Approximate values from a learned model (not first-principles results).

| Formula | Space group | System | Functional | Remark | Result |
|---|---|---|---|---|---|
| Li2Fe2W3O12 | Cm, No. 8 | - | ML-r2SCAN+U | - | formation enthalpy -2.11 eV/atom |
| HgCdTe2(100) [P-4m2] [zincblende (110)] on TaON(100) [P2_1/c] | - | - | ML-r2SCAN+rVV10 with HSE06 band edges | - | valence band offset of HgCdTe2 with respect to TaON 2.24 eV |
| Ta5Bi6Sb9O35 | C222_1, No. 20 | - | ML-HSE06 hybrid DFT | - | total (electronic + ionic) dielectric constant 56.1 |
| BaW2O6 | C2/m | (001) surface | ML-r2SCAN+U | - | E_surf 0.74 J/m^2 |
| GaAs/Al0.6875Ga0.3125As0.4375P0.5625 heterojunction on GaAs(001) | - | - | ML-HSE06 + SOC | this method failed a lab check | valence band offset of GaAs with respect to Al0.6875Ga0.3125As0.4375P0.5625 0.58 eV |
| RbMgAsO4 | R-3, No. 148 | - | ML-r2SCAN meta-GGA | - | clamped-ion permittivity ε∞ computed with the r2SCAN functional 2.59 |
| Hf2Pd on Si(110) | - | - | ML-r2SCAN meta-GGA | - | specific interface energy γi 0.26 J/m^2 |
| amorphous tin-silicon-antimony (5 at.% Sn, 83 at.% Si and 12 at.% Sb) | - | - | ML-r2SCAN+rVV10 | a learned potential made the glass | Young's modulus 84 GPa |
| β-Al1.25Ga0.75O3/β-Ga2O3 on β-AlIn0.5Ga0.5O3(010) | - | - | an ML model of a dielectric-dependent hybrid + SOC | this method failed a lab check | conduction band offset of β-Ga2O3 with respect to β-Al1.25Ga0.75O3 -1.24 eV |
| Sr2MgRu5 | P1, No. 1 | - | ML-r2SCAN meta-GGA | - | G-modulus 31.0 GPa |
| LaRh2Sn4 | Pnma | (100) surface | ML-r2SCAN meta-GGA | - | electron work function 3.46 eV |
| LaAcGe3 | Cmcm, No. 63 | (1 1 0) facet | ML-r2SCAN meta-GGA | - | electron work function 3.36 eV |